README: all listed values are machine-learned estimates of what the stated method would give and should not be cited as calculations or measurements. Some random noise has been added.

Within the ML-HSE06 approximation, the complex binding energy (positive if bound) for neutral pair from neutral constituents for a Pd-on-Cu substitution complexed with a Si-on-Cu substitution (PdCu–SiCu) in cuprite Cu2O takes the value about 2.56 eV.
For reference, the ML-HSE06 E_b (neutral defects, energy cost of separating the pair) for the Ti_Mg–Br_O complex in magnesium oxide (MgO) is 0.0 eV.
ML-HSE06 | a pair made of O-site Sb and an interstitial Cu atom (Sb(O)–Cu(i)) in rutile GeO2 | association energy (energy cost of separating the pair) for neutral pair from neutral constituents | 1.03 eV
The ML-HSE06 prediction for the E_b (positive = bound) for neutral pair from neutral constituents of the P_Ga–Si_N center in wurtzite GaN is 3.0 eV.
